Approximate values from a learned model for real and hypothetical materials (not calculations):

monoclinic AsSi in C2/m, tin on the arsenic site, under the most favorable growth conditions for the defect by ML-r2SCAN+rVV10 with HSE06 band edges (remark: further charges may be stable) → E<sub>form</sub> (E<sub>F</sub> at midgap) 0.87 eV
ScAg on AlN(000-1) by ML-DFT-r2SCAN → interfacial energy γ 1.17 J/m^2
NiSi<sub>2</sub>(110)–single-layer ZrSe<sub>3</sub> interface by ML-r2SCAN+rVV10 → unrelaxed work of adhesion 0.72 J/m^2
Re(0001) on NaTaO<sub>3</sub>(120) by ML-r2SCAN+rVV10 (remark: this method failed a lab check) → work of separation (WoS) 1.21 J/m^2
BiTaO<sub>4</sub>(100) covered by Mg(0001) by ML-r2SCAN+rVV10 (remark: this method failed a lab check) → work of interfacial separation 1.83 J/m^2
Fm-3m CaF2(111) on Pm-3m BaSnO3(110), fit 2 by ML-r2SCAN+rVV10 with HSE06 band edges → barrier height for holes going from CaF<sub>2</sub> to BaSnO<sub>3</sub> -2.54 eV
Zn(0001) on NaTaO3(010) (orthorhombic perovskite structure) by ML-r2SCAN+rVV10 with HSE06 band edges → φ<sub>Bn</sub> 0.45 eV
Er<sub>2</sub>MgSe<sub>4</sub> spinel by ML-r2SCAN+rVV10 → average LTC at 300 K excluding isotope scattering, from r2SCAN Boltzmann transport calculations 5.4 W/m-K
6H-SiC(0001)/ZrGa<sub>2</sub> interface by ML-DFT-r2SCAN → interfacial energy γ 1.91 J/m^2
orthorhombic B<sub>3</sub>BiO<sub>6</sub> in Pna2<sub>1</sub> by ML-DFT-r2SCAN → shear elastic modulus 93 GPa
tetragonal Ir<sub>2</sub>O<sub>7</sub>Sr<sub>3</sub> in P4/m by ML-DFT-HSE06 → predicted E<sub>g</sub> 0.00 eV
Mg(0001) on corundum-type Al<sub>2</sub>O<sub>3</sub>(11−20) by ML-r2SCAN+rVV10 (remark: this method failed a lab check) → work of separation (WoS) 1.03 J/m^2
CdBeSe2 in R3m, Se migration by the interstitial mechanism, path: the easiest by ML-HSE06 on a learned potential's paths → migration energy ΔE<sub>m</sub> 0.29 eV
orthorhombic C<sub>6</sub>H<sub>4</sub>CuN<sub>4</sub>O<sub>2</sub> in P2<sub>1</sub>2<sub>1</sub>2<sub>1</sub> by ML-r2SCAN+rVV10 → m<sub>h</sub> 12.4 m0
tetragonal MoO<sub>2</sub>(100) contact to BaZnF<sub>4</sub>(110) by ML-r2SCAN+rVV10 with HSE06 band edges (remark: this method failed a lab check) → φ<sub>Bn</sub> 3.14 eV
monoclinic AgCrS<sub>4</sub>Ti in C2, migration of the silver vacancy, ion charge: 2, path: the easiest by ML-HSE06 on a learned potential's paths → migration energy ΔE<sub>m</sub> 0.45 eV
BaCa3Au in P21/m by ML-DFT-r2SCAN → B<sub>0</sub> 18.1 GPa
RuIn<sub>3</sub>(101)/HfSiO<sub>4</sub>(100) heterostructure by ML-r2SCAN+rVV10 with HSE06 band edges → barrier height for holes going from RuIn<sub>3</sub> to HfSiO<sub>4</sub> 4.66 eV
monoclinic Al<sub>3</sub>LaN<sub>4</sub> in Cm, Al–La antisite pair, charge: 0 by ML-DFT-r2SCAN → antisite pair formation energy (nearby sites) -1.02 eV
H-terminated diamond(111)/Yb<sub>3</sub>Ge<sub>5</sub> interface by ML-r2SCAN with HSE06 band edges (remark: this method failed a lab check) → φ<sub>Bn</sub> 4.00 eV
monoclinic C<sub>14</sub>H<sub>10</sub>CuO<sub>4</sub> in P2<sub>1</sub>/c by ML-DFT-HSE06 → predicted E<sub>g</sub> 3.40 eV
amorphous Ti0.8Er0.2O1.63N0.18 on 4H-SiC by ML-r2SCAN with hybrid band edges (remark: a learned potential made the glass; this method failed a lab check; 4f levels left out) → conduction band offset (barrier for electrons) -0.60 eV
glassy (Al<sub>2</sub>O<sub>3</sub>)<sub>0.475</sub>(SiO<sub>2</sub>)<sub>0.361</sub>(B<sub>2</sub>O<sub>3</sub>)<sub>0.164</sub> by ML-DFT-r2SCAN (remark: a learned potential made the glass) → ε(0) 6.20
Y7O6F9 in C2 by ML-r2SCAN+rVV10 → B<sub>0</sub> 136 GPa
orthorhombic Cd<sub>4</sub>K<sub>6</sub>MgS<sub>4</sub>Te<sub>4</sub> in Pmn2<sub>1</sub>, (010)-oriented surface, from the bulk band edges by ML-DFT-HSE06 → valence band maximum below the vacuum level 3.56 eV
hexagonal Al<sub>6</sub>Cu<sub>15</sub>Ga<sub>2</sub>Ir<sub>3</sub> in P6<sub>3</sub>/mcm by ML-DFT-r2SCAN → predicted E<sub>g</sub> 0.00 eV
orthorhombic N<sub>3</sub>ScY<sub>2</sub> in Imm2 by ML-DFT-PBEsol → predicted E<sub>g</sub> 0.21 eV
tetragonal Al<sub>2</sub>SnTe<sub>4</sub> in I4, (101)-oriented surface, from the bulk band edges by ML-DFT-HSE06 → valence band maximum below the vacuum level 5.50 eV
rhombohedral InSe<sub>3</sub>Y<sub>4</sub> in R-3m by ML-DFT-r2SCAN (remark: without LO-TO splitting) → highest Γ-point phonon frequency 221 cm⁻¹
GaO in I4/mmm, (001) surface, from the bulk band edges by ML-DFT-HSE06 → valence band maximum below the vacuum level 6.30 eV
amorphous Si42Ge27Bi31 by ML-DFT-r2SCAN (remark: a learned potential made the glass) → ε(0) 22.8
OsAs<sub>2</sub>(001) covered by AuSn<sub>4</sub>(001) by ML-r2SCAN+rVV10 (remark: this method failed a lab check) → work of interfacial separation 1.90 J/m^2